# Properties predicted by machine learning for known or invented materials

KAl8SnBi2Sb7 (space group R3m) / ML-r²SCAN+rVV10 / hole effective mass: 0.41 mₑ